Within ML-r2SCAN meta-GGA, ZnGaSiRu (P-4m2) is found to have an ε″ (interband, 0.75 eV) of 7.3.
BiInS2 (R3m) was studied in ML-r²SCAN and r²SCAN+rVV10, where its highest LO frequency of the IR-active modes equals 246 cm⁻¹.
Ti₂SrO₅ (11-1) (C2/m) (from the bulk band edges) was studied in ML-r2SCAN meta-GGA, where its EA equals 3.84 eV.
Within ML-r2SCAN meta-GGA, Ag₂Tc₅Mg₂Tm₄Ge₅ (P4/mmm) is found to have an optical reflectivity R at 450 nm of 47.0 %.
Within ML-HSE06 hybrid DFT, Ba13Al14CrO37 (I-42m) is found to have a predicted minimum vertical gap between the valence and conduction bands of 3.33 eV.
AlBi₁₂S₂₀ (I23) was studied in ML-r2SCAN meta-GGA, where its ε″ (interband, 1.5 eV) equals 1.03.
SrZnBO₃F (P-6) was studied in ML-r2SCAN meta-GGA, where its effective g33 along the optimum direction equals 61 mV m/N.
AlNiZn (Pnma) was studied in ML-r2SCAN meta-GGA, where its mean-field ordering temperature equals 82 K.
Within ML-r²SCAN+rVV10, Ca₃As₄ (Fdd2) (T = 300 K) is found to have a percentage contribution of tunneling to thermal conductivity of 8.6.
ScLaSi₃ (P6₃/mmc) was studied in ML-r2SCAN meta-GGA, where its constant-volume specific heat (Cv, 298 K) equals 0.422 J/(g K).
Pb₃AlCa₃KCl₁₆ (R3) was studied in ML-r²SCAN shifted to the HSE06 gap, where its absorption threshold for vertical transitions at α = 1 μm⁻¹ equals 5.24 eV.
Within ML-r²SCAN+U, MnHfF6 (R-3) (at 300 K) is found to have an anharmonic phonon linewidth as a percentage of phonon frequency (weighted by heat capacity) of 7.03.